Formula & Symmetry & Case & Functional & Remark & Result \\
\hline
Ni3Na3IO8 & R-3m & - & ML-r2SCAN+U & - & me* 0.59 m₀ \\
rhombohedral CaCO3(10-14)/tetragonal ZrSiSe(001) interface & - & - & ML-r2SCAN+rVV10 & this method failed a lab check & work of interfacial separation 0.37 J/m^2 \\
beta-uranyl hydroxide & - & - & ML-DFT (r2SCAN) & without LO-TO splitting & top zone-centre optical mode 3682 cm-1 \\
In2O3–Ga2O3–ZnO glass (73.6 mol% In2O3, 8.2 mol% Ga2O3, 18.2 mol% ZnO) & - & - & ML-DFT (r2SCAN) & a learned potential made the glass & static dielectric constant ε0 15.6 \\
Ti4Nb3Rh & Pmmm & - & ML-DFT (r2SCAN) & - & plasma energy 4.65 eV \\
SnCdCu2Te3S & Cm & substitutional Zn impurity at the Cd site (Zn_{Cd}), under the most favorable growth conditions for the defect & ML-r2SCAN+rVV10 with HSE06 band edges & further charges may be stable & defect formation energy with EF halfway between the VBM and CBM 0.14 eV \\
Bi2Ag2La(112) surface & P4/nmm & - & ML-r2SCAN+rVV10 & - & γ_surf 0.64 J/m^2 \\
Hg3Be3HfTe10(11-1) surface & P2/c & from the bulk band edges & ML-r2SCAN+rVV10 & - & VBM depth below vacuum 5.23 eV \\
MoCu2Se4 (2L) & - & - & ML-r2SCAN+rVV10 & this method failed a lab check & interlayer separation energy 0.316 J/m^2 \\
tetragonal Sr4P2O(110)/hexagonal WSe2(0001) interface & - & - & ML-r2SCAN+rVV10 & this method failed a lab check & work of interfacial separation 0.40 J/m^2 \\
Cs3Ca2Br7 & I4/mmm & - & ML-r2SCAN+rVV10 & - & predicted band gap 5.06 eV \\
(HfO2)0.697(La2O3)0.086(TiO2)0.16(Nb2O5)0.057 glass & - & - & ML-r2SCAN+rVV10 & a learned potential made the glass & density ρ 7.72 g cm⁻³ \\
Ni3Sr4O10 & P-1 & - & ML-r2SCAN+U & without LO-TO splitting & top zone-centre optical mode 685 cm-1 \\
MgZnTe2 & P-4m2 & Ba on Te's site & ML-hybrid DFT (HSE06) & further charges may be stable & transition level ε(0/-) measured from the VBM 2.09 eV \\
AgV & P6/mmm & - & ML-DFT (r2SCAN) & - & resistivity ρ at 300 K 21.4 μΩ·cm \\
SrHfO3/LaScxIn1−xO3 (x = 0.5) heterojunction, coherently strained to (001)-oriented KNb0.75Sb0.25O3 & - & - & an ML model of a dielectric-dependent hybrid+SOC & this method failed a lab check & conduction band discontinuity ΔEc (positive if higher in LaSc0.5In0.5O3) 0.68 eV \\